Estimates, from a fitted model

# ML-estimated band gap E_g [electronvolts]; ML-estimated Young's modulus [GPa]; ML-estimated room-temperature thermal conductivity [W/mK]
Ge0.02Te0.96Sr0.98S0.04 = 3.33 55 2.95
FeSi4Sb4 = 0.59 118 3.58
LiPSn = 0.90 63 3.93
Si0.13Te0.87 = 0.68 29.7 0.79
CsCd0.1Hg0.9AsS3 = 2.38 25.0 0.428
LiB5BaO9 = 5.64 70 2.44
Zn2WSO7 = 4.52 61 1.77
Sc1.84Sb0.16Se3 = 1.29 78 1.73
MnCl1.2O0.8 = 2.14 49.6 2.80
BaBi2S4 (P21/c) = 1.38 45.9 0.67
Si0.53Ge0.47 = 1.02 144 96
CrHg3Au2S2Cl11 = 2.23 19.1 0.466
InFeS3 = 1.19 60 2.29
Hf0.99Mn0.01S2 = 2.02 66 7.3
monoclinic Ni3S4Cl2O10 (C2/m) = 3.55 61 3.72
Sr4InAgSe6 = 2.21 60 0.65
Ba2ScVO4 = 1.31 138 2.44
CsLiS = 3.73 35.5 1.17
Ba0.44Sr0.56Si2 = 1.11 77 14.1
Ge0.04Pb0.9Se0.96S0.1 = 0.33 60 0.93
BaCuSe0.9S0.1F = 2.95 71 1.29
Y3Ga0.01Al0.99S6 = 3.08 85 1.84
Cu6SiS5Br = 2.29 74 0.83
CuSb0.36Bi0.64S2 = 1.09 62 0.62
CaMg2InN3 = 2.27 168 5.5
K2Ni2SeBr10 = 2.00 17.8 0.69
Rb2BaPd2C8O8 = 3.16 30.6 2.01
Ba2CaSmZn3P5 = 0.73 91 1.28
Ga0.625Cu0.61Ge0.385Se0.8S1.2 = 2.00 76 1.89
POI = 2.88 23.2 3.01
La4InSbSe9 = 1.50 64 0.57
cubic Nd1.9Sc0.1O3 (Ia-3) = 4.91 143 4.74